Surrogate-model predictions

Compound & Functional & Remark & Result \\
\hline
cubic PdCu3(100) with a cubic dysprosium dihydride (111) overlayer & ML-r2SCAN+rVV10 & - & work of interfacial separation 2.47 J m⁻² \\
indium monoselenide (0001) (P-6m2) with an orthorhombic Cs2P3(001) overlayer & ML-r2SCAN+rVV10 & - & work of interfacial separation 0.23 J m⁻² \\
tetragonal silver gallium selenide (101) with a fcc gold(110) overlayer & ML-r2SCAN+rVV10 & this method failed a lab check: work of separation & work of interfacial separation 1.17 J m⁻² \\
monoclinic lutetium niobate (010) with a fcc silver(111) overlayer & ML-r2SCAN+rVV10 & this method failed a lab check: work of separation & work of interfacial separation 0.5 J m⁻² \\
Fm-3m TaN(100) on P21/m HfSe3(10-1) & ML-r2SCAN+rVV10 & this method failed a lab check: work of separation & work of interfacial separation 1.53 J m⁻² \\
V(110) on Ti-ended Ti2AlN(0001) (211 MAX structure) & ML-r2SCAN+rVV10 & this method has passed no lab check, and failed one on pairs that react & work of separation (WoS) 5.11 J m⁻² \\
orthorhombic BaB2Se6(001) with a tetragonal titanium hydride (101) overlayer & ML-r2SCAN+rVV10 & this method failed a lab check: work of separation & work of interfacial separation 0.41 J m⁻² \\
hexagonal titanium(0001) with a cubic SrHg(100) overlayer & ML-r2SCAN+rVV10 & - & work of interfacial separation 2.47 J m⁻² \\
Im-3m W(110) on Pnma BaH2(011) & ML-r2SCAN+rVV10 & this method failed a lab check: work of separation & work of interfacial separation 1.9 J m⁻² \\
hexagonal molybdenum mononitride (10-11) with a rhombohedral Bi4Se3(0001) overlayer & ML-r2SCAN+rVV10 & - & work of interfacial separation 1.54 J m⁻² \\
Pm-3m YPt3(100) on I41md NbP(101) & ML-r2SCAN+rVV10 & - & work of interfacial separation 4.14 J m⁻² \\
trigonal CaMg2Sb2(0001) with a L12 ScRh3(111) overlayer & ML-r2SCAN+rVV10 & this method failed a lab check: work of separation & work of interfacial separation 1.88 J m⁻² \\